FeCo (R-3m, #166), Co–Fe antisite pair, charge: 0
functional: ML-r²SCAN
formation energy of a pair of neighbouring anti-site defects: 0.08 eV

Ta3In2Ni8Ag2Mo2 (I222, #23), Ag–In antisite pair, charge: 0
functional: ML-r²SCAN
formation energy of a pair of neighbouring anti-site defects: 0.08 eV

GaCu3 (Pm-3m, #221), Cu–Ga antisite pair, charge: 0
functional: ML-r²SCAN
formation energy of a pair of neighbouring anti-site defects: 0.38 eV

Ga6ZnO8 (Fm-3m), Ga and Zn on each other's sites, charge: 0
functional: ML-r²SCAN
formation energy of a pair of neighbouring anti-site defects: 0.19 eV

ZnGa2SnP4 (I-42m, #121), Ga–Sn antisite pair, charge: 0
functional: ML-r²SCAN
formation energy of a pair of neighbouring anti-site defects: 0.29 eV

ZrGe2 (I41/amd), Ge and Zr on each other's sites, charge: 0
functional: ML-r²SCAN
formation energy of a pair of neighbouring anti-site defects: 3.42 eV

Nb4SbSi7 (P-1, #2), Sb–Si antisite pair, charge: 0
functional: ML-r²SCAN
formation energy of a pair of neighbouring anti-site defects: 1.42 eV

YInGaSn (Pmmm, #47), Ga–In antisite pair, charge: 0
functional: ML-r²SCAN
formation energy of a pair of neighbouring anti-site defects: 0.19 eV

HfAg (Cmcm, #63), Ag–Hf antisite pair, charge: 0
functional: ML-r²SCAN
formation energy of a pair of neighbouring anti-site defects: 1.51 eV

Ca2TiO4 (Pbam), Ca and Ti on each other's sites, charge: 0
functional: ML-r²SCAN
formation energy of a pair of neighbouring anti-site defects: 1.59 eV

Zr2W3Re (P63/mmc), Zr and Re on each other's sites, charge: 0
functional: ML-r²SCAN
formation energy of a pair of neighbouring anti-site defects: 2.69 eV

La4As3 (I-43d), As and La on each other's sites, charge: 0
functional: ML-r²SCAN+rVV10
formation energy of a pair of neighbouring anti-site defects: 5.23 eV

TiB2 (P6/mmm), B and Ti on each other's sites, charge: 0
functional: ML-r²SCAN
formation energy of a pair of neighbouring anti-site defects: 12.47 eV

RbCaDySe3 (P21/m, #11), Dy–Rb antisite pair, charge: 0
functional: ML-r²SCAN
formation energy of a pair of neighbouring anti-site defects: 2.65 eV

MnNiSb (P4/mmm, #123), Ni–Mn antisite pair, charge: 0
functional: ML-r²SCAN
formation energy of a pair of neighbouring anti-site defects: 0.94 eV

CaCu4Au8 (I4/mmm), Cu and Au on each other's sites, charge: 0
functional: ML-r²SCAN
formation energy of a pair of neighbouring anti-site defects: 0.19 eV

LaNi2Bi (Pmma), Bi and Ni on each other's sites, charge: 0
functional: ML-r²SCAN
formation energy of a pair of neighbouring anti-site defects: 2.08 eV

Zr4Ge3Si (P21/m, #11), Ge–Si antisite pair, charge: 0
functional: ML-r²SCAN
formation energy of a pair of neighbouring anti-site defects: 0.06 eV

Zn3MnS4 (P-43m, #215), Zn–Mn antisite pair, charge: 0
functional: ML-r²SCAN
formation energy of a pair of neighbouring anti-site defects: 0.00 eV

Na7NbO6 (R3, #146), Na–Nb antisite pair, charge: 0
functional: ML-r²SCAN
formation energy of a pair of neighbouring anti-site defects: 2.09 eV

ScFe4Si2 (Pnnm, #58), Fe–Si antisite pair, charge: 0
functional: ML-r²SCAN
formation energy of a pair of neighbouring anti-site defects: 1.55 eV

WSeS (tungsten sulfoselenide) (P-3m1, #164), S–Se antisite pair, charge: 0
functional: ML-r²SCAN+rVV10
formation energy of a pair of neighbouring anti-site defects: -0.11 eV

CoAlCr2N4 (R-3m), N and Cr on each other's sites, charge: 0
functional: ML-r²SCAN
formation energy of a pair of neighbouring anti-site defects: 10.62 eV

Ba4TiO6 (R-3c), Ti and Ba on each other's sites, charge: 0
functional: ML-r²SCAN
formation energy of a pair of neighbouring anti-site defects: 3.47 eV

SrCuV2O7 (P21/c, #14), Cu–Sr antisite pair, charge: 0
functional: ML-r²SCAN
formation energy of a pair of neighbouring anti-site defects: 2.33 eV

Sr2AuGa7 (P-4m2, #115), Ga–Au antisite pair, charge: 0
functional: ML-r²SCAN
formation energy of a pair of neighbouring anti-site defects: -0.04 eV

Ba9Ni3Mo9O32 (P63/mmc, #194), Ni–Mo antisite pair, charge: 0
functional: ML-r²SCAN+U
formation energy of a pair of neighbouring anti-site defects: 1.81 eV

PdZn5 (Cmmm, #65), Zn–Pd antisite pair, charge: 0
functional: ML-r²SCAN
formation energy of a pair of neighbouring anti-site defects: 0.23 eV

ullmannite-type IrBiTe, Ir–Bi antisite pair, charge: 0
functional: ML-r²SCAN
formation energy of a pair of neighbouring anti-site defects: 4.67 eV

NaAuHfO3 (C2/m), Au and Na on each other's sites, charge: 0
functional: ML-r²SCAN
formation energy of a pair of neighbouring anti-site defects: 1.74 eV

PtInSi2 (P2/m, #10), Si–In antisite pair, charge: 0
functional: ML-r²SCAN
formation energy of a pair of neighbouring anti-site defects: 0.98 eV

lacunar spinel GaTi4S8, Ti–Ga antisite pair, charge: 0
functional: ML-r²SCAN
formation energy of a pair of neighbouring anti-site defects: 0.91 eV